Surrogate-model predictions

Calculations on fcc Ag(111) on top of cubic Co2MnSi(110) with ML-predicted r2SCAN+rVV10 yield a work of separation W_sep of 2.58 J/m^2. With ML-predicted r2SCAN+rVV10, we obtain for tetragonal Ta4N5(100) on top of hexagonal CdS(0001)A (remark: this method failed a lab check: work of separation) a work of separation W_sep of 1.95 J/m^2. Calculations on tetragonal BaTiO3(100) on top of cubic GaSb(100) with ML-predicted r2SCAN+rVV10 yield a work of separation W_sep of 0.86 J/m^2. With ML-predicted r2SCAN+rVV10, we obtain for B2 TiTc(100) on top of cubic ThN(111) a work of separation W_sep of 4.49 J/m^2. Calculations on monoclinic Co2Al9(101) on top of hcp Lu(10-11) with ML-predicted r2SCAN+rVV10 yield a work of separation W_sep of 3.43 J/m^2. Calculations on TaN(10-11) [P-6m2] on top of cubic LuPd(110) with ML-predicted r2SCAN+rVV10 yield a work of separation W_sep of 3.13 J/m^2. Calculations on P63/mmc AuSn(0001) on Pm-3m LuMg(111) with ML-predicted r2SCAN+rVV10 yield a work of separation W_sep of 3.83 J/m^2. With ML-predicted r2SCAN+rVV10, we obtain for tetragonal NbAs(101) on top of B2 HoRh(100) a work of separation W_sep of 3.76 J/m^2. With ML-predicted r2SCAN+rVV10, we obtain for orthorhombic Nb3B4(001) on top of rhombohedral YOF(0001) (remark: this method failed a lab check: work of separation) a work of separation W_sep of 0.99 J/m^2. Calculations on cubic NbO(110) on top of cubic BaS(100) with ML-predicted r2SCAN+rVV10 (remark: this method failed a lab check: work of separation) yield a work of separation W_sep of 0.74 J/m^2. Calculations on tetragonal Nb21S8(100) on top of orthorhombic AlInN2(010) [wurtzite (10-10)] with ML-predicted r2SCAN+rVV10 (remark: this method failed a lab check: work of separation) yield a work of separation W_sep of 3.11 J/m^2. With ML-predicted r2SCAN+rVV10, we obtain for hexagonal HfB2(10-11) on top of orthorhombic AuSn4(001) a work of separation W_sep of 1.72 J/m^2. With ML-predicted r2SCAN+rVV10, we obtain for Pmn21 Cu2CdGeS4(010) on Cmc21 K2Se3(110) a work of separation W_sep of 0.48 J/m^2. Calculations on L12 NbRh3(100) on top of orthorhombic CaTiO3(010) with ML-predicted r2SCAN+rVV10 (remark: this method failed a lab check: work of separation) yield a work of separation W_sep of 2.58 J/m^2. With ML-predicted r2SCAN+rVV10, we obtain for rhombohedral AgScO2(0001) on top of rhombohedral NaRhO2(0001) a work of separation W_sep of 2.44 J/m^2. Calculations on I-42d CuAlS2(110) on Fm-3m LiCl(100) with ML-predicted r2SCAN+rVV10 yield a work of separation W_sep of 0.42 J/m^2. With ML-predicted r2SCAN+rVV10, we obtain for hexagonal Ti(0001) on top of C40 TaGe2(0001) a work of separation W_sep of 4.87 J/m^2. With ML-predicted r2SCAN+rVV10, we obtain for Fm-3m BaF2(110) on Fm-3m Na2Te(111) a work of separation W_sep of 0.57 J/m^2. With ML-predicted r2SCAN+rVV10, we obtain for cubic SnTe(100) on top of tetragonal AgInSe2(101) a work of separation W_sep of 0.52 J/m^2. Calculations on P63/mmc Ti2InN(0001) on P6/mmm ZrB2(0001) with ML-predicted r2SCAN+rVV10 yield a work of separation W_sep of 7.95 J/m^2. Calculations on rutile RuO2(110) on top of cubic CsH(100) with ML-predicted r2SCAN+rVV10 (remark: this method failed a lab check: work of separation) yield a work of separation W_sep of 0.84 J/m^2. Calculations on Im-3m Fe(100) on Pm-3m RbGeI3(100) with ML-predicted r2SCAN+rVV10 (remark: this method failed a lab check: work of separation) yield a work of separation W_sep of 1.26 J/m^2. With ML-predicted r2SCAN+rVV10, we obtain for P4/mmm TiAl(110) on R-3m MoB2(01-12) a work of separation W_sep of 4.14 J/m^2. With ML-predicted r2SCAN+rVV10, we obtain for cubic HfRu(100) on top of tetragonal Sn(110) a work of separation W_sep of 3.51 J/m^2.